A fitted model's guesses for known or invented materials

ML-HSE06 + spin-orbit coupling run on InGaSb (25% In)/AlSb heterostructure on a (001) In0.875Al0.125As substrate (remark: this method failed a lab check) finished: hole barrier from the first layer into the second = 0.54 eV
ML-HSE06 + spin-orbit coupling run on AlGaAs (25% Al)/In0.75Al0.25As0.0625P0.9375 heterostructure on a (001) GaAs substrate (remark: this method failed a lab check) finished: hole barrier from the first layer into the second = 0.32 eV